At the ML-r²SCAN level, a (0 0 1)-oriented surface of IrVGe2 (space group Pnma, #62) shows a work function of 4.54 eV.
At the ML-r²SCAN level, the (20-21) surface of Hf3FeNi2 (space group P63/mmc) shows a work function of 3.84 eV.
At the ML-r²SCAN level, a (5 1 -2)-oriented surface of SnZn2Zr2 (space group Cm, #8) shows a work function of 4.17 eV.
At the ML-r²SCAN level, a (1 0 0)-oriented surface of NiCo4Ge (space group C2/m, #12) shows a work function of 4.69 eV.
According to ML-r²SCAN, a (1 3 0)-oriented surface of Sn2AlSc (space group Cmcm, #63) has a work function of 4.10 eV.
According to ML-r²SCAN, the (001) surface of HfMgZrSc2PdRu (space group P4mm) has a work function of 3.27 eV.
At the ML-r²SCAN level, a (1 1 1)-oriented surface of Pd2NbCa (space group P4/mmm, #123) shows a work function of 3.47 eV.
According to ML-r²SCAN, a (1 0 0)-oriented surface of RhTaCa (space group P4/nmm, #129) has a work function of 3.18 eV.